Formula, Symmetry, System, Theory, Surface energy γ [J m⁻²]
SrSm2FeS5, "I4/mcm, No. 140", (213) surface plane, ML-DFT (r2SCAN), 0.65
Cs2NaAlO3, "C2/m, No. 12", (111) surface plane, ML-DFT (r2SCAN), 0.34